Calculated results with some random noise added

At the approximate HSE level, a defect pair of a fluorine interstitial and calcium substituting for zirconium (F(i)–Ca(Zr)) in monoclinic zirconium(IV) oxide (remark: Ca_Zr–F_i(-1) can rearrange into a lower defect; the host may rearrange around Ca_Zr–F_i(-1); Ca_Zr–F_i can rearrange into a lower defect; the host may rearrange around Ca_Zr(0); F_i can rearrange into a lower defect) shows a binding energy for (Ca(Zr)–F(i))[−] formed from Ca(Zr)[0] + F(i)[−] (energy cost of separating the pair) of 1.51 eV. According to approximate HSE, Mo migration by the interstitial mechanism in SiC (space group F-43m) (3C, charge 0) has a three-dimensional migration energy of 2.49 eV.